According to ML-r2SCAN with hybrid band edges, the a-Hf0.7Ti0.3O2/InGaAs2 interface (remark: a learned potential made the glass; this method failed a lab check) has an electron tunneling barrier of 2.19 eV.
At the ML-r2SCAN with hybrid band edges level, the a-Ga0.6Sr0.4O1.3/Ge interface (remark: a learned potential made the glass; this method failed a lab check) shows an electron tunneling barrier of 1.39 eV.
At the ML-r2SCAN with hybrid band edges level, the a-Y0.5Ti0.5O1.27N0.32/Si interface (remark: a learned potential made the glass; this method failed a lab check) shows an electron tunneling barrier of 0.65 eV.
At the ML-r2SCAN with hybrid band edges level, the a-Sr0.9Hf0.1O1.1/GaN interface (remark: a learned potential made the glass; this method failed a lab check) shows an electron tunneling barrier of 1.20 eV.
At the ML-r2SCAN with hybrid band edges level, amorphous Al0.6Si0.4O1.7 on InGaAs2 (remark: a learned potential made the glass; this method failed a lab check) shows an electron tunneling barrier of 3.92 eV.
According to ML-r2SCAN with hybrid band edges, amorphous SiTe2 on AlGaAs2 (remark: a learned potential made the glass; this method failed a lab check) has an electron tunneling barrier of 0.88 eV.
According to ML-r2SCAN with hybrid band edges, the a-Zr0.6Zn0.4O1.6/GaN interface (remark: a learned potential made the glass; this method failed a lab check) has an electron tunneling barrier of 1.21 eV.
According to ML-r2SCAN with hybrid band edges, the a-Si0.7Dy0.3O1.85/GaN interface (remark: a learned potential made the glass; this method failed a lab check; 4f levels left out) has an electron tunneling barrier of 3.29 eV.
At the ML-r2SCAN with hybrid band edges level, the a-Ti0.7Ta0.3O2.15/single-layer WS2 interface (remark: a learned potential made the glass; this method failed a lab check) shows an electron tunneling barrier of 0.19 eV.
At the ML-r2SCAN with hybrid band edges level, the a-Tm0.7Ga0.3O0.91N0.39/SiGe3 interface (remark: a learned potential made the glass; this method failed a lab check; 4f levels left out) shows an electron tunneling barrier of 1.54 eV.
At the ML-r2SCAN with hybrid band edges level, amorphous Zn0.8Nb0.2O1.8N0.2 on InAlAs2 (remark: a learned potential made the glass; this method failed a lab check) shows an electron tunneling barrier of 0.61 eV.
According to ML-r2SCAN with hybrid band edges, the a-Ho0.6Si0.4O1.7/GaN interface (remark: a learned potential made the glass; this method failed a lab check; 4f levels left out) has an electron tunneling barrier of 2.53 eV.
At the ML-r2SCAN with hybrid band edges level, the a-Sc0.9Lu0.1O1.55/GaN interface (remark: a learned potential made the glass; this method failed a lab check) shows an electron tunneling barrier of 1.69 eV.
According to ML-r2SCAN with hybrid band edges, amorphous Al0.9Tm0.1O1.5 on 4H-SiC (remark: a learned potential made the glass; this method failed a lab check; 4f levels left out) has an electron tunneling barrier of 0.94 eV.
At the ML-r2SCAN with hybrid band edges level, the a-AlO0.6N0.6/single-layer MoSe2 interface (remark: a learned potential made the glass; this method failed a lab check) shows an electron tunneling barrier of 1.37 eV.
At the ML-r2SCAN with hybrid band edges level, amorphous Nb0.9In0.1O2.4 on GaN (remark: a learned potential made the glass; this method failed a lab check) shows an electron tunneling barrier of 0.70 eV.
At the ML-r2SCAN with hybrid band edges level, the a-Ge0.9Be0.1O1.9/GaN interface (remark: a learned potential made the glass; this method failed a lab check) shows an electron tunneling barrier of 1.05 eV.
According to ML-r2SCAN with hybrid band edges, the a-Ga0.9Sr0.1O1.45/Si interface (remark: a learned potential made the glass; this method failed a lab check) has an electron tunneling barrier of -0.35 eV.
At the ML-r2SCAN with hybrid band edges level, the a-Ti0.8La0.2O1.9/GaN interface (remark: a learned potential made the glass; this method failed a lab check) shows an electron tunneling barrier of 0.83 eV.
According to ML-r2SCAN with hybrid band edges, the a-La2O3/InSb interface (remark: a learned potential made the glass; this method failed a lab check) has an electron tunneling barrier of 3.17 eV.
At the ML-r2SCAN with hybrid band edges level, the a-Hf0.6Tb0.4O1.8/InGaAs2 interface (remark: a learned potential made the glass; this method failed a lab check; 4f levels left out) shows an electron tunneling barrier of 2.85 eV.
According to ML-r2SCAN with hybrid band edges, amorphous Lu0.6In0.4O1.5 on 4H-SiC (remark: a learned potential made the glass; this method failed a lab check) has an electron tunneling barrier of -1.24 eV.
According to ML-r2SCAN with hybrid band edges, the a-Ti0.9Al0.1N1.3/InGaAs2 interface (remark: a learned potential made the glass; this method failed a lab check) has an electron tunneling barrier of 0.94 eV.
At the ML-r2SCAN with hybrid band edges level, the a-Tm0.9Ta0.1O1.6/GaN interface (remark: a learned potential made the glass; this method failed a lab check; 4f levels left out) shows an electron tunneling barrier of 1.56 eV.